ML-DFT-r2SCAN predicts that the (01-12) surface of Sc24Ti16Ge14N12O3 (R-3m) has a surface energy of 1.59 J/m². ML-DFT-r2SCAN predicts that the (11-21) surface of Ba2Au3In4 (P-62m) has a surface energy of 0.61 J/m². ML-DFT-r2SCAN gives the Al₃Cu₁₂Si (100) surface (P4/mmm) a surface energy of 1.65 J/m². ML-DFT-r2SCAN predicts that the AgGaSi₂ (11-20) surface (R-3m) has a surface energy of 0.71 J/m². ML-DFT-r2SCAN predicts that the Ag₈F₂₈MoPb₄Sc₃ (10-1) surface (Pm) has a surface energy of 0.36 J/m². ML-DFT-r2SCAN predicts that the BeMoSi₂Ti₄ (112) surface (I4/mcm) has a surface energy of 2.28 J/m². ML-r2SCAN+rVV10 gives the BCdKS₃ (021) surface (Cc) a surface energy of 0.42 J/m². ML-r2SCAN+rVV10 gives the CdGa₂Se₄ (11-26) surface (R3) a surface energy of 0.61 J/m². ML-r2SCAN+rVV10 gives the SrCHF₂ (0001) surface (P-3) a surface energy of 0.31 J/m². ML-DFT-r2SCAN gives the K₄W₂O₆S₂·3H₂O (100) surface (C2/c) a surface energy of 0.22 J/m². ML-DFT-r2SCAN gives the (10-10) surface of TbPdMg (P-62m) a surface energy of 1.17 J/m². ML-DFT-r2SCAN predicts that the (210) surface of Ir3Ag2S (P4132) has a surface energy of 1.21 J/m². ML-DFT-r2SCAN gives the As₂Ru₂Th (103) surface (I4/mmm) a surface energy of 0.89 J/m². ML-DFT-r2SCAN predicts that the Na₂O₆PaU (11-2) surface (P2₁/c) has a surface energy of 0.95 J/m². ML-r2SCAN+U+rVV10 predicts that the (010) surface of Cs2KCoCl6 (Immm) has a surface energy of 0.26 J/m². ML-DFT-r2SCAN predicts that the (101) surface of RbBeAsO4 (I-4) has a surface energy of 0.57 J/m². ML-DFT-r2SCAN gives the Fe₁₀O₃Rb₂₀S₂ (001) surface (Amm2) a surface energy of 0.13 J/m². ML-r2SCAN+U+rVV10 predicts that the BiCl₆CsMn (10-10) surface (P312) has a surface energy of 0.22 J/m². ML-r2SCAN+U+rVV10 gives the CuO₄U (001) surface (P2₁/m) a surface energy of 0.76 J/m². ML-DFT-r2SCAN predicts that the CaCs₂O₈S₂ (11-20) surface (R-3m) has a surface energy of 0.30 J/m². ML-DFT-r2SCAN predicts that the IrLa₂Mn₂Ni₆Zn₅ (110) surface (P4/mmm) has a surface energy of 1.50 J/m². ML-DFT-r2SCAN predicts that the MoTa₃Ti₂ (101) surface (P-1) has a surface energy of 2.59 J/m². ML-DFT-r2SCAN gives the Al₃Zn₂Zr₃ (100) surface (Cmcm) a surface energy of 1.88 J/m². ML-r2SCAN+rVV10 gives the CdNa₂O₄Pb (111) surface (P2/m) a surface energy of 0.82 J/m². ML-DFT-r2SCAN predicts that the (20-21) surface of Li6UTi2N6 (P-31m) has a surface energy of 0.63 J/m². ML-r2SCAN+rVV10 gives the (010) surface of CuAuSe (C222) a surface energy of 0.39 J/m². ML-DFT-r2SCAN gives the (101) surface of Tl2Ce4O11 (P21/c) a surface energy of 0.77 J/m². ML-r2SCAN+rVV10 predicts that the (10-1) surface of MnH6C4Si4 (P21/m) has a surface energy of 0.23 J/m². ML-r2SCAN+rVV10 predicts that the BiGa₂S₆Sc (001) surface (Cm) has a surface energy of 0.23 J/m². ML-DFT-r2SCAN predicts that the Ca₂CuRh₂ (130) surface (Immm) has a surface energy of 1.17 J/m². ML-DFT-r2SCAN predicts that the (011) surface of IrF4 (P212121) has a surface energy of 0.48 J/m². ML-DFT-r2SCAN gives the BaO₂Zn (100) surface (I-42d) a surface energy of 0.86 J/m².